Estimated by a model fitted to DFT

Im-3m Mo(100) on Pnnm PtGe2(110) by ML-estimated r2SCAN+rVV10 → work of separation 3.65 J/m²
rhombohedral KNdTe$_2$(10$\bar{1}$4)/anti-Ruddlesden–Popper Ca$_4$Bi$_2$O(001) interface by ML-estimated r2SCAN+rVV10 → work of separation 0.79 J/m²
orthorhombic AgCuS(001)/cubic Si(111) interface by ML-estimated r2SCAN+rVV10 → work of separation 2.32 J/m²
orthorhombic Ta$_5$B$_6$(010)/cubic MgAu(111) interface by ML-estimated r2SCAN+rVV10 → work of separation 2.9 J/m²
α-Li$_3$N(10$\bar{1}$0)/cubic CdF$_2$(110) interface by ML-estimated r2SCAN+rVV10 → work of separation 1.97 J/m²
P-6m2 WC(10-10) on R-3c InF3(11-20) by ML-estimated r2SCAN+rVV10 (remark: this method failed a lab check: work of separation) → work of separation 0.72 J/m²
P63/mmc AlTi4N3(0001) on F-43m BN(110) by ML-estimated r2SCAN+rVV10 (remark: this method failed a lab check: work of separation) → work of separation 3.99 J/m²
trigonal Zr$_5$Te$_6$(10$\bar{1}$0)/cubic Li$_2$S(111) interface by ML-estimated r2SCAN+rVV10 (remark: this method failed a lab check: work of separation) → work of separation 0.26 J/m²